Neural-network predictions for possibly hypothetical materials.

When an Ag3Sn contact on InGaAs2(110) is calculated with ML-r2SCAN, the interface energy is 0.6 J/m². When Sc3In on GaN(000-1) is calculated with ML-r2SCAN, the interface energy is -2.7 J/m². We ran ML-r2SCAN on a MgCu2 contact on BAs(001) and found that its interface energy is 0.6 J/m². We ran ML-r2SCAN on ScCu on GaSb(001) and found that its interface energy is -0.5 J/m².